Estimates, from a fitted model

# ML-estimated bulk modulus [gigapascals]; ML-estimated melting temperature [kelvins]; ML-estimated volume per atom V₀ [Å³]; ML-estimated formation enthalpy [eV per atom]; ML-estimated Debye temperature θ_D [K]
EuTi3Cr2Te10 | 39.8, 1300, 26.5, -0.79, 191
Ca1 Fe2 N1 Sb1 | 89, 1500, 15.79, -0.57, 313
S8 W2 Zr1 | 24.6, 1100, 25.7, -0.76, 210
Ir1 O3 Pb1 | 182, 1500, 12.87, -1.0, 302
Ba1 Be13 | 89, 1800, 10.98, 0.00, 833
Hg1 Se2 | 46.7, 790, 25.3, -0.15, 160
B7 O18 Ta3 | 107, 1400, 10.25, -2.8, 542
Ag1 Br7 Ca1 Mg2 | 23.1, 800, 28.2, -1.7, 169